Estimates for ideal, clean interfaces

Task: estimate the ML-r2SCAN+rVV10 result for a BiAlO3(11-20)/BaF2(110) junction.
Answer: interface separation energy 0.8 J m⁻²

Task: estimate the ML-r2SCAN+rVV10 result for an AuSn4(010)/HfRu(110) junction.
Answer: interface separation energy 2.6 J m⁻²

Q: What does ML-r2SCAN+rVV10 give for a Pd2B(101)/Cu3Al(100) junction?
A: The interface separation energy is 2.9 J m⁻².

Task: estimate the ML-r2SCAN+rVV10 result for a HfMo2(111)/Li(110) junction.
Answer: interface separation energy 2.5 J m⁻²

Task: estimate the ML-r2SCAN+rVV10 result for P21/m Ta2Se3(10-1) on F-43m NbRuSb(110) (remark: this method failed a lab check: work of separation).
Answer: interface separation energy 1.1 J m⁻²

Task: estimate the ML-r2SCAN+rVV10 result for a K2PtCl6(111)/Ge(111) junction.
Answer: interface separation energy 0.6 J m⁻²

Q: What does ML-r2SCAN+rVV10 give for a BaAgP(0001)/Pr2O2Te(103) junction?
A: The interface separation energy is 0.5 J m⁻².

Task: estimate the ML-r2SCAN+rVV10 result for a Co2AlSi2(0001)/Mg(0001) junction.
Answer: interface separation energy 2 J m⁻²

Q: What does ML-r2SCAN+rVV10 give for Im-3m Nb(111) on P-421m BaS3(100) (remark: this method failed a lab check: work of separation)?
A: The interface separation energy is 4 J m⁻².

Q: What does ML-r2SCAN+rVV10 give for R-3m Bi(01-12) on Fm-3m Ir(100)?
A: The interface separation energy is 3.2 J m⁻².

Q: What does ML-r2SCAN+rVV10 give for a VH2(110)/NbAs(001) junction?
A: The interface separation energy is 3.6 J m⁻².

Q: What does ML-r2SCAN+rVV10 give for W-ended WC(0001) with a Zr(0001) overlayer (remark: this method has passed no lab check, and failed one on pairs that react)?
A: The work of interfacial separation per unit area is 4.5 J m⁻².

Q: What does ML-r2SCAN+rVV10 give for Ag(001) on LaGaO3(120) (orthorhombic perovskite structure) (remark: this method failed a lab check: a work of adhesion's change between two substrates)?
A: The work of interfacial separation per unit area is 0.8 J m⁻².

Q: What does ML-r2SCAN+rVV10 give for a SrMg(110)/CrSb(0001) junction?
A: The interface separation energy is 1.6 J m⁻².

Task: estimate the ML-r2SCAN+rVV10 result for a NbIr3(110)/NbSi2(10-10) junction.
Answer: interface separation energy 6.4 J m⁻²

Q: What does ML-r2SCAN+rVV10 give for Pm-3m CoGa(111) on Fd-3m LuIr2(111)?
A: The interface separation energy is 4 J m⁻².

Q: What does ML-r2SCAN+rVV10 give for I41/amd YSi2(001) on P63/mmc Os(0001)?
A: The interface separation energy is 4.1 J m⁻².

Q: What does ML-r2SCAN+rVV10 give for a TiAl(001)/CaF2(110) junction (remark: this method failed a lab check: work of separation)?
A: The interface separation energy is 0.8 J m⁻².

Q: What does ML-r2SCAN+rVV10 give for a PrMg2(100)/MnO(100) junction (remark: this method failed a lab check: work of separation)?
A: The interface separation energy is 1.7 J m⁻².

Q: What does ML-r2SCAN+rVV10 give for a V(110)/MgF2(110) junction (remark: this method failed a lab check: work of separation)?
A: The interface separation energy is 0.9 J m⁻².

Q: What does ML-r2SCAN+rVV10 give for a Ti6O(0001)/Ga(100) junction?
A: The interface separation energy is 3.4 J m⁻².

Task: estimate the ML-r2SCAN+rVV10 result for an Ag2F(01-11)/HfH2(112) junction.
Answer: interface separation energy 2.5 J m⁻²

Q: What does ML-r2SCAN+rVV10 give for C49-structured TiSi2(010) with a Ti(0001) overlayer (remark: this method has passed no lab check, and failed one on pairs that react)?
A: The work of interfacial separation per unit area is 4.7 J m⁻².

Q: What does ML-r2SCAN+rVV10 give for Fm-3m Ir(110) on P21/c LaTaO4(100) (remark: this method failed a lab check: work of separation)?
A: The interface separation energy is 2.1 J m⁻².

Q: What does ML-r2SCAN+rVV10 give for a MgAg(111)/Ti(0001) junction?
A: The interface separation energy is 2.9 J m⁻².

Q: What does ML-r2SCAN+rVV10 give for a Zr5Te4(110)/Na(100) junction?
A: The interface separation energy is 0.6 J m⁻².

Task: estimate the ML-r2SCAN+rVV10 result for a W2C(101)/Ge2As2Te5(0001) junction (remark: this method failed a lab check: work of separation).
Answer: interface separation energy 2.5 J m⁻²

Q: What does ML-r2SCAN+rVV10 give for a ThTe(111)/CuAl2(110) junction?
A: The interface separation energy is 2.2 J m⁻².

Q: What does ML-r2SCAN+rVV10 give for a TiC(100)/Al(100) junction?
A: The interface separation energy is 2.4 J m⁻².

Task: estimate the ML-r2SCAN+rVV10 result for a TiN(100)/PtCoO2(0001) junction.
Answer: interface separation energy 3.9 J m⁻²

Q: What does ML-r2SCAN+rVV10 give for a Rh(110)/Y5Ge3(10-10) junction?
A: The interface separation energy is 4.5 J m⁻².

Q: What does ML-r2SCAN+rVV10 give for a Li(110)/Ba2ZnSb2(010) junction (remark: this method failed a lab check: work of separation)?
A: The interface separation energy is 0.7 J m⁻².